ML-r2SCAN+rVV10 gives monoclinic C$_{14}$H$_{19}$BrO$_4$ [P2$_1$] an effective mass (holes) of 12.5 m_e.
ML-DFT-r2SCAN predicts that cubic SrPa$_2$N$_4$ [Fd$\bar{3}$m] has an effective mass (holes) of 1.52 m_e.
ML-r2SCAN+rVV10 gives C4H14O8P2Zn [C2/c] an effective mass (holes) of 10.6 m_e.
ML-r2SCAN+U predicts that tetragonal CaAu$_2$O$_4$ [I4$_1$/amd] has an effective mass (holes) of 2.63 m_e.
ML-r2SCAN+U predicts that RbCrP2O7 [P21/c] has an effective mass (holes) of 10.0 m_e.
ML-r2SCAN+U gives LiVO(CrO4)·2H2O [Cmce] an effective mass (holes) of 7.3 m_e.
ML-r2SCAN+rVV10 gives triclinic C$_{15}$H$_{15}$BrO$_3$S [P$\bar{1}$] an effective mass (holes) of 9.9 m_e.
ML-r2SCAN+U predicts that orthorhombic LiTl$_2$InW$_2$O$_{10}$ [P222] has an effective mass (holes) of 3.8 m_e.